Surrogate-model predictions for known or invented materials (not calculations).

Calculations on Mo3S20Se2 (P1) with ML-DFT-HSE06 yield a predicted energy band gap of 2.45 eV.

Calculations on Al2GeS (I-42d) with ML-GW (G₀W₀@r2SCAN) yield a predicted energy band gap of 2.12 eV.

With ML-DFT-HSE06, we obtain for RbV2O4(NO3)3 (Ima2) a predicted energy band gap of 3.29 eV.

Calculations on thallium gallium nickel selenide (TlGaNiSe5) (C2/m) with ML-DFT-HSE06 yield a predicted energy band gap of 0.62 eV.